compound; symmetry; system; method; remark; ionization potential [eV]
monoclinic Ca5SnTe6(10-1) surface; C2/m; from the bulk band edges; ML-r²SCAN+rVV10; -; 4.6
Ba2YNbO6; R-3; (10-14) surface, from the bulk band edges; ML-HSE06; -; 6.8
orthorhombic CdC2N3(010) surface; Cmcm; from the bulk band edges; ML-r²SCAN+rVV10; -; 6.1
monoclinic Ca2ZnF6(100) surface; P2_1/c; from the bulk band edges; ML-HSE06; -; 9.4
cubic Ba2LaSbO6(110) surface; Fm-3m; from the bulk band edges; ML-HSE06; -; 6.3
monoclinic RbAlTe2(010) surface; C2/c; from the bulk band edges; ML-r²SCAN+rVV10; -; 4.4
monoclinic Li4B4C4H(203) surface; Cm; from the bulk band edges; ML-r2SCAN; -; 3.8
orthorhombic SrBi4O7(130) surface; Cmcm; from the bulk band edges; ML-HSE06; -; 5.2
tetragonal Cs2HgO2(110) surface; I4/mmm; from the bulk band edges; ML-r²SCAN+rVV10; -; 3.9
monoclinic PSe(100) surface; P2_1/c; from the bulk band edges; ML-r²SCAN+rVV10; -; 5.8
monoclinic B4Sc2O9(011) surface; P2_1/c; from the bulk band edges; ML-HSE06; -; 8.7
rhombohedral AlSbO3(11-26) surface; R-3; from the bulk band edges; ML-HSE06; -; 6.4
cubic MgIr2S4(110) surface; Fd-3m; from the bulk band edges; ML-HSE06; -; 5.9
monoclinic Ba3Sb4O(011) surface; P2_1/c; from the bulk band edges; ML-HSE06; -; 3.8
monoclinic YOF(100) surface; P2_1/c; from the bulk band edges; ML-r2SCAN; -; 7.4
tetragonal Na2PtCl4(100) surface; P4/ncc; from the bulk band edges; ML-HSE06; -; 5.8
MgY2NiO5; Immm; (103) surface, from the bulk band edges; ML-r²SCAN+U; -; 5.1
hexagonal MgTe(10-10) surface; P6_3mc; from the bulk band edges; ML-r2SCAN; -; 6.2
triclinic C8H7O9Tb(1-10) surface; P-1; from the bulk band edges; ML-HSE06; 4f levels left out; 7.4
orthorhombic Rb2HfS4(010) surface; Pbca; from the bulk band edges; ML-HSE06; -; 4.7
orthorhombic GeSe2(010) surface; Ibam; from the bulk band edges; ML-r²SCAN+rVV10; -; 5.9
RaWF6; C2/m; (100) surface, from the bulk band edges; ML-HSE06; -; 5.9
monoclinic Sr2ZnBiP(100) surface; P2_1/m; from the bulk band edges; ML-r²SCAN+rVV10; -; 3.0
monoclinic SrGaSiO4F(110) surface; C2/c; from the bulk band edges; ML-r2SCAN; -; 7.7